Surrogate-model predictions

compound; method; remark; work of separation [J/m²]
Al (001) coating on CeO₂ (110); estimated r²SCAN+rVV10; this method failed a lab check: a work of adhesion's change between two substrates; 1.7
W₂B (001)/SrO (100) interface; estimated r²SCAN+rVV10; this method failed a lab check: work of separation; 1.6
Pm-3m NdZn(100) on Im-3m Cs(110); estimated r²SCAN+rVV10; -; 0.6
Ge₄As₂Te₇ (0001)/ZrCoBi (110) interface; estimated r²SCAN+rVV10; -; 1.3
PtGe₂ (010)/WSe₂ (0001) interface; estimated r²SCAN+rVV10; this method failed a lab check: work of separation; 0.4
Fdd2 Ba3P4(010) on Pmc21 AlInN2(100) [wurtzite (11-20)]; estimated r²SCAN+rVV10; -; 1
Re (0001)/FeB (110) interface; estimated r²SCAN+rVV10; -; 4.6
NiGe (011)/PtF₄ (110) interface; estimated r²SCAN+rVV10; this method failed a lab check: work of separation; 2